Surrogate-model predictions

Q: What does ML-estimated r²SCAN give for diffusion of the Na_Mg-V_Mg complex in rock-salt magnesium oxide (q = -3)?
A: The migration barrier is 1.98 eV.

Q: What does ML-estimated HSE give for Cr migration by the interstitial mechanism in BAs in F-43m (zinc-blende, charge +3)?
A: The migration barrier is 2.42 eV.

Task: estimate the ML-predicted r²SCAN result for interstitial titanium (Ti_i) diffusion in zircon-type ZrSiO4 (q = +3).
Answer: migration barrier 0.59 eV

Q: What does ML-estimated HSE give for diffusion of the S_O-V_O complex in tetragonal zirconia (q = 0)?
A: The migration barrier is 2.7 eV.

Q: What does ML-estimated r²SCAN give for interstitial indium (In_i) diffusion in 4H-silicon carbide (q = -1)?
A: The migration barrier is 2.04 eV.

Task: estimate the ML-r²SCAN result for interstitial vanadium diffusion in β-silicon nitride (q = +1).
Answer: migration barrier 0.63 eV

Task: estimate the ML-predicted HSE result for interstitial boron (B_i) diffusion in rutile germanium dioxide (q = +1).
Answer: migration barrier 1.61 eV

Q: What does estimated r²SCAN give for In migration by the interstitial mechanism in WSe2 in P63/mmc (bulk 2H, charge +1)?
A: The migration barrier is 1.56 eV.

Task: estimate the estimated HSE result for interstitial tantalum (Ta_i) diffusion in bulk 2H-molybdenum disulfide (q = +5).
Answer: migration barrier 1.63 eV

Q: What does ML-r²SCAN give for Sn migration by the interstitial mechanism in ZnTe in F-43m (zinc-blende, charge +2)?
A: The migration barrier is 0.93 eV.

Q: What does surrogate r²SCAN give for interstitial antimony (Sb_i) diffusion in bixbyite scandium oxide (q = +3)?
A: The migration barrier is 1.85 eV.

Q: What does ML-r²SCAN give for interstitial nickel (Ni_i) diffusion in rutile titanium dioxide (q = 0)?
A: The migration barrier is 0.48 eV.

Task: estimate the surrogate HSE result for interstitial chromium (Cr_i) diffusion in polar orthorhombic hafnium oxide (q = +2).
Answer: migration barrier 2.82 eV

Q: What does ML-r²SCAN give for interstitial chromium (Cr_i) diffusion in ordered ferroelectric Hf0.5Zr0.5O2 (q = +1)?
A: The migration barrier is 2.31 eV.

Q: What does ML-estimated r²SCAN give for diffusion of the Se_O-V_O complex in bixbyite yttrium oxide (q = +2)?
A: The migration barrier is 2.08 eV.

Task: estimate the ML-predicted r²SCAN result for interstitial tin (Sn_i) diffusion in zinc-blende ZnSe (q = +4).
Answer: migration barrier 1.72 eV